At the ML-r2SCAN+rVV10 level, fcc Pd(111) grown on orthorhombic CaTiO3(100) (remark: this method failed a lab check) shows a work of separation of 1.16 J m-2.

At the ML-r2SCAN+rVV10 with HSE06 band edges level, the NiAs-type RhTe(10-10)/spinel ZnCr2O4(110) interface (remark: this method failed a lab check) shows an electron barrier height of 2.27 eV.

At the ML-DFT-r2SCAN level, NbRuSn (F-43m) shows a rigidity modulus of 40.1 GPa.

According to ML-r2SCAN+rVV10 with HSE06 band edges, TiN(001) on SrO(001) (rock salt structure) has an electron barrier height of 1.39 eV.

At the ML-DFT-r2SCAN level, Hf2InSi9Ni3Rh8 (Aea2) shows a heat of formation of -0.80 eV/atom.

According to ML-DFT-r2SCAN, a (110)-oriented surface of Ba8B8O19 (Cm) has a surface energy γ of 0.69 J m-2.

At the ML-DFT-PBEsol level, W4Fe5Sb4 (R3m) shows a heat of formation of 0.00 eV/atom.

According to ML-DFT-r2SCAN, YPd3Ag2Hg (Cmmm) has a rigidity modulus of 37.9 GPa.

According to ML-DFT-r2SCAN, AgBiOS (P4/nmm) (evaluated at temperature T = 300 K) has a phonon thermal conductivity of the isotopically pure crystal of 1.28 W/(m K).

According to ML-r2SCAN+rVV10, a (012)-oriented surface of sodium tetratungstate (P-1) has a VBM depth below vacuum of 7.61 eV.

According to ML-DFT-r2SCAN, Pt2YZn (P4/mmm) has a rigidity modulus of 50 GPa.

At the ML-DFT-r2SCAN level, Sr4BiZrP6O22 (P1) shows a rigidity modulus of 32.3 GPa.